Estimates from a network trained on simulations (not first-principles results):

Calculations on Sr$_2$La$_4$As$_3$N$_2$ [I4/mmm] with ML-r2SCAN+rVV10 yield an avg. Im ε$_{inter}$ for λ from 800 to 2500 nm of 1.7. With ML-r²SCAN, we obtain for Y$_2$CoPdC [P4mm] an ε$_2$ at 1 eV excluding the intraband (Drude) term of 25.6.